According to an ML model of a dielectric-dependent hybrid with spin–orbit coupling, β-(AlxGa1−x)2O3 (x = 0.75)/β-Al0.75In0.5Ga0.75O3, pseudomorphic on β-Ga2O3(010) (remark: this method failed a lab check) has a valence band offset ΔEv (positive if lower in β-Al0.75In0.5Ga0.75O3) of -0.17 eV.
According to an ML model of a dielectric-dependent hybrid with spin–orbit coupling, β-(AlxGa1−x)2O3 (x = 0.375)/β-InGaO3, pseudomorphic on β-Al1.25In0.25Ga0.5O3(010) (remark: this method failed a lab check) has a valence band offset ΔEv (positive if lower in β-InGaO3) of -0.23 eV.
According to an ML model of a dielectric-dependent hybrid with spin–orbit coupling, BaZrxSn1−xO3 (x = 0.5)/BaxPb1−xSnO3 (x = 0.5), pseudomorphic on LaYO3(001) (remark: this method failed a lab check) has a valence band offset ΔEv (positive if lower in Ba0.5Pb0.5SnO3) of -0.39 eV.
At the ML model of a dielectric-dependent hybrid with spin–orbit coupling level, LaGaO3/Sr0.5Ca0.5Sn0.25Ti0.75O3, pseudomorphic on SrTiO3(001) (remark: this method failed a lab check) shows a valence band offset ΔEv (positive if lower in Sr0.5Ca0.5Sn0.25Ti0.75O3) of 0.03 eV.
At the ML model of a dielectric-dependent hybrid with spin–orbit coupling level, SrZrO3/PbSnO3 on SrTiO3(001) (remark: this method failed a lab check) shows a valence band offset ΔEv (positive if lower in PbSnO3) of -0.94 eV.
At the ML model of a dielectric-dependent hybrid with spin–orbit coupling level, β-In2O3/β-AlInxGa1−xO3 (x = 0.5), pseudomorphic on β-Al0.5In0.5GaO3(001) (remark: this method failed a lab check) shows a valence band offset ΔEv (positive if lower in β-AlIn0.5Ga0.5O3) of 0.40 eV.
According to an ML model of a dielectric-dependent hybrid with spin–orbit coupling, β-AlGaO3/β-AlInxGa1−xO3 (x = 0.25), pseudomorphic on β-Ga2O3(001) (remark: this method failed a lab check) has a valence band offset ΔEv (positive if lower in β-AlIn0.25Ga0.75O3) of 0.03 eV.
At the ML model of a dielectric-dependent hybrid with spin–orbit coupling level, PbHfO3/BaxPb1−xTiO3 (x = 0.5), pseudomorphic on K0.5Ag0.5SbO3(001) (remark: this method failed a lab check) shows a valence band offset ΔEv (positive if lower in Ba0.5Pb0.5TiO3) of -0.04 eV.
According to an ML model of a dielectric-dependent hybrid with spin–orbit coupling, YScO3/CaxPb1−xSnO3 (x = 0.5), pseudomorphic on LaGaO3(001) (remark: this method failed a lab check) has a valence band offset ΔEv (positive if lower in Ca0.5Pb0.5SnO3) of -0.80 eV.
According to an ML model of a dielectric-dependent hybrid with spin–orbit coupling, PbSnxTi1−xO3 (x = 0.25)/PbHfO3, pseudomorphic on Ca0.5Pb0.5ZrO3(001) (remark: this method failed a lab check) has a valence band offset ΔEv (positive if lower in PbHfO3) of 0.03 eV.
At the ML model of a dielectric-dependent hybrid with spin–orbit coupling level, LaInO3/KTaO3 on BiSc0.75In0.25O3(001) (remark: this method failed a lab check) shows a valence band offset ΔEv (positive if lower in KTaO3) of 0.14 eV.
According to an ML model of a dielectric-dependent hybrid with spin–orbit coupling, NaTaO3/CaHfO3, pseudomorphic on Ba0.5Ca0.5Zr0.75Mn0.25O3(001) (remark: this method failed a lab check) has a valence band offset ΔEv (positive if lower in CaHfO3) of 0.43 eV.
At the ML model of a dielectric-dependent hybrid with spin–orbit coupling level, SrZrO3/LaAlxLu1−xO3 (x = 0.5), pseudomorphic on Ba0.5Ca0.5Hf0.25Sn0.75O3(001) (remark: this method failed a lab check) shows a valence band offset ΔEv (positive if lower in LaAl0.5Lu0.5O3) of -0.76 eV.
According to an ML model of a dielectric-dependent hybrid with spin–orbit coupling, LaSc0.25In0.75O3/CaSnO3 on GdScO3(001) (remark: this method failed a lab check) has a valence band offset ΔEv (positive if lower in CaSnO3) of 1.03 eV.
According to an ML model of a dielectric-dependent hybrid with spin–orbit coupling, β-Al0.5In0.25Ga1.25O3/β-(AlxGa1−x)2O3 (x = 0.75), pseudomorphic on β-Al1.5In0.5O3(010) (remark: this method failed a lab check) has a valence band offset ΔEv (positive if lower in β-Al1.5Ga0.5O3) of 0.26 eV.
At the ML model of a dielectric-dependent hybrid with spin–orbit coupling level, β-Al1.5In0.25Ga0.25O3/β-AlGaO3, pseudomorphic on β-Ga2O3(−201) (remark: this method failed a lab check) shows a valence band offset ΔEv (positive if lower in β-AlGaO3) of 0.01 eV.
According to an ML model of a dielectric-dependent hybrid with spin–orbit coupling, Ba0.5Pb0.5HfO3/LaScO3 on BaHf0.25Ti0.75O3(001) (remark: this method failed a lab check) has a valence band offset ΔEv (positive if lower in LaScO3) of 0.46 eV.
According to an ML model of a dielectric-dependent hybrid with spin–orbit coupling, β-(AlxGa1−x)2O3 (x = 0.75)/β-(AlxGa1−x)2O3 (x = 0.625), pseudomorphic on β-Ga2O3(−201) (remark: this method failed a lab check) has a valence band offset ΔEv (positive if lower in β-Al1.25Ga0.75O3) of -0.09 eV.
According to an ML model of a dielectric-dependent hybrid with spin–orbit coupling, BaTiO3/BaxPb1−xTiO3 (x = 0.5), pseudomorphic on SrTiO3(001) (remark: this method failed a lab check) has a valence band offset ΔEv (positive if lower in Ba0.5Pb0.5TiO3) of -0.71 eV.
According to an ML model of a dielectric-dependent hybrid with spin–orbit coupling, SrZrO3/PbHfO3, pseudomorphic on Ba0.5Sr0.5HfO3(001) (remark: this method failed a lab check) has a valence band offset ΔEv (positive if lower in PbHfO3) of -1.24 eV.
At the ML model of a dielectric-dependent hybrid with spin–orbit coupling level, NaTaO3/BaHfxSn1−xO3 (x = 0.5), pseudomorphic on LaInO3(001) (remark: this method failed a lab check) shows a valence band offset ΔEv (positive if lower in BaHf0.5Sn0.5O3) of 0.48 eV.
According to an ML model of a dielectric-dependent hybrid with spin–orbit coupling, KNbO3/LaAlO3, pseudomorphic on Ba0.5Pb0.5TiO3(001) (remark: this method failed a lab check) has a valence band offset ΔEv (positive if lower in LaAlO3) of -0.03 eV.
According to an ML model of a dielectric-dependent hybrid with spin–orbit coupling, SrGeO3/Ba0.5Pb0.5TiO3 on SrTiO3(001) (remark: this method failed a lab check) has a valence band offset ΔEv (positive if lower in Ba0.5Pb0.5TiO3) of -0.95 eV.
At the ML model of a dielectric-dependent hybrid with spin–orbit coupling level, KTa0.5Nb0.5O3/BiScO3 on Ba0.5Pb0.5Zr0.5Ti0.5O3(001) (remark: this method failed a lab check) shows a valence band offset ΔEv (positive if lower in BiScO3) of -0.50 eV.